TaB/GaAs(001) Schottky junction | ML-r2SCAN with HSE06 band edges (remark: this method failed a lab check) | Schottky barrier height for electrons: 0.7 eV
NbN/AlN(10-10) Schottky junction | ML-r2SCAN with HSE06 band edges (remark: this method failed a lab check) | Schottky barrier height for electrons: 2.8 eV
Pt2Ga3 on ZnO(10-10) | ML-r2SCAN with HSE06 band edges (remark: this method failed a lab check) | Schottky barrier height for electrons: 0.0 eV
Pt3In/β-Ga2O3(001) Schottky junction | ML-r2SCAN with HSE06 band edges (remark: this method failed a lab check) | Schottky barrier height for electrons: 1.2 eV
Zr6FeAl2/Si(001) Schottky junction, with Er segregated at the interface | ML-r2SCAN with HSE06 band edges (remark: this method failed a lab check; 4f levels left out) | Schottky barrier height for electrons: 0.2 eV
RhO2 on GaAs(110) | ML-r2SCAN with HSE06 band edges (remark: this method failed a lab check) | Schottky barrier height for electrons: 0.9 eV
ScNi2/c-BN(110) Schottky junction | ML-r2SCAN with HSE06 band edges (remark: this method failed a lab check) | Schottky barrier height for electrons: 2.9 eV
Pt2Ga3/InAs(110) Schottky junction | ML-r2SCAN with HSE06 band edges (remark: this method failed a lab check) | Schottky barrier height for electrons: -0.4 eV
LaC2/SiGe(110) Schottky junction | ML-r2SCAN with HSE06 band edges (remark: this method failed a lab check) | Schottky barrier height for electrons: 0.7 eV
ScNiGa2 on AlN(000-1) | ML-r2SCAN with HSE06 band edges (remark: this method failed a lab check) | Schottky barrier height for electrons: 2.0 eV
Lu/ZnO(000-1) Schottky junction | ML-r2SCAN with HSE06 band edges (remark: this method failed a lab check) | Schottky barrier height for electrons: -0.1 eV
RhSn2/AlGaN2(10-10) Schottky junction | ML-r2SCAN with HSE06 band edges (remark: this method failed a lab check) | Schottky barrier height for electrons: 2.1 eV
ScAu/N-terminated diamond(001) Schottky junction | ML-r2SCAN with HSE06 band edges (remark: this method failed a lab check) | Schottky barrier height for electrons: 3.6 eV
NiSb2/Si(111) Schottky junction | ML-r2SCAN with HSE06 band edges (remark: this method failed a lab check) | Schottky barrier height for electrons: 0.6 eV
Hf2Ga/β-Ga2O3(100) Schottky junction | ML-r2SCAN with HSE06 band edges (remark: this method failed a lab check) | Schottky barrier height for electrons: 0.1 eV
LaCu2/BeTe(110) Schottky junction | ML-r2SCAN with HSE06 band edges (remark: this method failed a lab check) | Schottky barrier height for electrons: 1.3 eV
ZrCr2/SiGe(001) Schottky junction | ML-r2SCAN with HSE06 band edges (remark: this method failed a lab check) | Schottky barrier height for electrons: 0.5 eV
ScGa2 on Si(001), with segregated Ir | ML-r2SCAN with HSE06 band edges (remark: this method failed a lab check) | Schottky barrier height for electrons: 0.2 eV
TiIr3/Si(111) Schottky junction, with Bi segregated at the interface | ML-r2SCAN with HSE06 band edges (remark: this method failed a lab check) | Schottky barrier height for electrons: 0.5 eV
PtSi on GaN(000-1) | ML-r2SCAN with HSE06 band edges (remark: this method failed a lab check) | Schottky barrier height for electrons: 0.7 eV
TiNi/InP(001) Schottky junction | ML-r2SCAN with HSE06 band edges (remark: this method failed a lab check) | Schottky barrier height for electrons: 0.3 eV
RhO2/Si(001) Schottky junction, with Pt segregated at the interface | ML-r2SCAN with HSE06 band edges (remark: this method failed a lab check) | Schottky barrier height for electrons: 0.6 eV
HfRh3/AlGaAs2(110) Schottky junction | ML-r2SCAN with HSE06 band edges (remark: this method failed a lab check) | Schottky barrier height for electrons: 0.8 eV
Ti3Pt5/SiGe(001) Schottky junction | ML-r2SCAN with HSE06 band edges (remark: this method failed a lab check) | Schottky barrier height for electrons: 0.7 eV